Surrogate-model predictions

1. SiC [P63mc], As migration by the interstitial mechanism, 4H, charge -1: ML-r2SCAN meta-GGA migration barrier 1.79 eV
2. diamond-cubic carbon, interstitial Cr (Cr(i)) diffusion, neutral charge state: ML-predicted r2SCAN meta-GGA migration barrier 2.87 eV
3. bulk 2H-tungsten diselenide, interstitial B (B(i)) diffusion, 1+ charge state: ML-r2SCAN meta-GGA migration barrier 1.13 eV
4. corundum aluminum oxide, interstitial Lu (Lu(i)) diffusion, 3+ charge state: ML-estimated r2SCAN meta-GGA migration barrier 3.94 eV
5. CdTe (cadmium telluride), interstitial Sn (Sn(i)) diffusion, 2+ charge state: ML-estimated HSE06 hybrid DFT migration barrier 0.94 eV
6. HfO2 [Pca21], Fe migration by the vacancy mechanism, polar orthorhombic, on Hf's site, paired with a vacancy of Hf, charge -5: estimated HSE06 hybrid DFT migration barrier 2.43 eV
7. α-quartz silicon dioxide, interstitial C (C(i)) diffusion, 2+ charge state: ML-estimated r2SCAN meta-GGA migration barrier 1.25 eV
8. garnet Y3Al5O12, interstitial Sn (Sn(i)) diffusion, neutral charge state: ML-r2SCAN meta-GGA migration barrier 0.66 eV